Estimates, from a fitted model

# ML-estimated Poisson's ratio; ML-estimated enthalpy of formation [eV atom⁻¹]; ML-estimated average volume per atom [Å³]
AgCr4InSe8 is 0.33 -0.66 21.8
Mo0.05W0.95 (Im-3m) is 0.28 -0.02 15.73
Mo4Ti5 (I4/mmm) is 0.33 -0.14 16.17
F6FeK3 is 0.30 -2.91 16.42
Fe14GaPr2 is 0.29 -0.05 14.45
Co2F17Mg2Yb3 is 0.29 -3.62 12.74
AsHo2NdO7 is 0.29 -3.27 13.25
Rh0.4Ni0.6 is 0.30 0.00 12.18